Estimated by a model fitted to DFT

monoclinic ordered Hf0.5Zr0.5O2 in Pc, defect pair of Ba on the Zr site and W on the Hf site, alloy with ordered site occupancy; ML-estimated DFT-HSE06 (remark: shallow levels aren't counted); trap level E_t − E_v (2+/3+): 0.36 eV
cuprite Cu2O, defect pair of In on the Cu site and N on the O site; estimated DFT-HSE06; binding energy (Fermi energy at mid-gap, positive = bound): 0.9 eV
Si2N2O in Cmc21, B on Si's site next to I on O's site; surrogate DFT-HSE06 (remark: shallow levels aren't counted); trap level E_t − E_v (0/+): 1.41 eV
orthorhombic HfO2 in Pca21, defect pair of In on the Hf site and a Be interstitial defect; ML-DFT-HSE06; binding energy (In_Hf′ + Be_i′′ → (In_Hf–Be_i)′′′, positive = bound): 0.07 eV
bixbyite In2O3 in Ia-3, F on O's site next to interstitial Co; ML-DFT-HSE06; binding energy (F_O• + Co_i•• → (F_O–Co_i)•••, positive = bound): -0.76 eV
2H-AlN, defect pair of Li on the Al site and Na on the Al site; ML-estimated DFT-HSE06; binding energy (Li_Al× + Na_Al× → (Li_Al–Na_Al)×, positive = bound): 1.46 eV
α-quartz SiO2 in P3221, defect pair of a Cu interstitial defect and the Si self-interstitial; estimated DFT-HSE06; binding energy (Cu_i• + Si_i× → (Cu_i–Si_i)•, positive = bound): 1.85 eV
monoclinic ZrO2 in P21/c, defect pair of F on the O site and a Fe interstitial defect; ML-predicted DFT-HSE06; binding energy (F_O• + Fe_i• → (F_O–Fe_i)••, positive = bound): -0.19 eV
anatase TiO2 in I41/amd, interstitial Fe (Fe_i) diffusion, doubly positive; surrogate DFT-r2SCAN; migration barrier: 0.83 eV
4H-SiC, defect pair of N on the Si site and O on the C site; surrogate DFT-HSE06 (remark: shallow levels aren't counted); trap level E_t − E_v (0/+): 2.76 eV
monoclinic InGaZnO4 in P2/m, defect pair of Si on the In site and a N interstitial defect, alloy with ordered site occupancy; estimated DFT-HSE06; binding energy (neutral pair from neutral constituents, positive = bound): 1.81 eV
wurtzite ZnO in P63mc, interstitial F next to interstitial F; estimated DFT-HSE06 (remark: shallow levels aren't counted); trap level E_t − E_v (2−/−): 1.54 eV
θ-Al2O3 in C2/m, Mn–vacancy pair moving on the Al sublattice, doubly negative; ML-DFT-r2SCAN; migration barrier: 2.81 eV